Source of all values: a machine-learned model estimating the named method's output, not calculations or measurements. Some random noise has been added.

Method: ML-estimated HSE06; property: interstitial-to-cluster binding energy; structure: an interstitial zinc atom trapped by a cluster of one Bi substituted next to a vacancy in diamond-cubic germanium (Fd-3m) (remark: all defects neutral); value: 4.0 eV.
Note on In substituting for Si complexed with N substituting for Ge in zinc blende Si0.5Ge0.5 (ordered alloy): association energy (energy released on pairing) for neutral defects with ML-estimated HSE06 is about 2.1 eV.
ML-estimated HSE06 | the dopant-decorated vacancy Si3V in diamond-cubic Ge (Fd-3m) after capturing an extra boron atom between lattice sites | interstitial binding energy (relative to the existing neutral cluster and a distant neutral interstitial, positive if bound) | about 6.0 eV
The ML-estimated HSE06 value of the binding energy for neutral defects (energy released on pairing) for Zn on Si's site next to interstitial Cl in diamond cubic Si (Fd-3m) is about 1.4 eV.
Here the incremental interstitial binding energy for one oxygen atom in an interstitial position held at the vacancy-centred InV cluster in diamond cubic Si (Fd-3m) (remark: all defects neutral) is given by ML-estimated HSE06 as about 2.28 eV.
Entry for the hafnium interstitial attached to a single Se4V defect in diamond-cubic Ge (remark: all defects neutral): ML-estimated HSE06 interstitial trapping energy = about 2.07 eV.
